Predictions of a model fitted to DFT for materials that may not exist (not calculations)

Q: What does ML-RPBE give for a Hf6PdGe2(10-10) slab [P-62m]?
A: The E_ads(N) from RPBE is -3.0 eV.

Q: What does ML-RPBE give for a RbNaZnTe2(001) slab [I-4m2]?
A: The E_ads(H) from RPBE is 1.7 eV.

Task: estimate the ML-RPBE result for a Mn6Ti2NbH9(101) slab [C2/m].
Answer: E_ads(O) from RPBE -1.4 eV

Task: estimate the ML-RPBE result for a ScTa6Ge(101) slab [Pnma].
Answer: ΔE_CO* (RPBE) -2.8 eV

Q: What does ML-RPBE give for a ThSbTe(100) slab [P4/nmm]?
A: The E_ads(N) from RPBE is -1.0 eV.

Task: estimate the ML-r2SCAN result for a MgIn(110) slab [Fd-3m].
Answer: r²SCAN adsorption energy of H 0.0 eV

Task: estimate the ML-RPBE result for a Ti3Os4Si2(11-20) slab [R3m].
Answer: E_ads(H) from RPBE -0.8 eV

Q: What does an ML model of the study of adsorption in HSE06+D4 (starting from r2SCAN's structures) give for a Sr4ZrTi2O10(010) slab [Cmcm]?
A: The CO adsorption energy (HSE06+D4) is -0.8 eV.